Estimates for ideal, clean interfaces

{"compound": "rhombohedral TlErS2(0001) with an ε-GaSe(0001) overlayer", "method": "surrogate r2SCAN+rVV10", "ideal work of separation [J/m^2]": 0.2}
{"compound": "tetragonal Ba2CaWO6(112) with a tetragonal Zr3Te(110) overlayer", "method": "surrogate r2SCAN+rVV10", "remark": "this method failed a lab check: work of separation", "ideal work of separation [J/m^2]": 2.5}
{"compound": "Li(110)/Ta2Si(101) stack", "method": "surrogate r2SCAN+rVV10", "remark": "this method has passed no lab check, and failed one on pairs that react", "ideal work of separation [J/m^2]": 2}
{"compound": "body-centered tetragonal In(101) with a B2 TiRe(111) overlayer", "method": "surrogate r2SCAN+rVV10", "ideal work of separation [J/m^2]": 3.2}
{"compound": "Pm-3n Nb3Pt(100) on Pm-3m FeNi3(100)", "method": "surrogate r2SCAN+rVV10", "ideal work of separation [J/m^2]": 5}
{"compound": "cubic SrTe(100) with a cubic ZrIr3(111) overlayer", "method": "surrogate r2SCAN+rVV10", "remark": "this method failed a lab check: work of separation", "ideal work of separation [J/m^2]": 1.5}
{"compound": "cubic Ni3Ge(111) with a hexagonal Hf3Al3C5(0001) overlayer", "method": "surrogate r2SCAN+rVV10", "ideal work of separation [J/m^2]": 3.7}
{"compound": "Im-3m V(100) on Pm-3m ScPt3(110)", "method": "surrogate r2SCAN+rVV10", "ideal work of separation [J/m^2]": 5.4}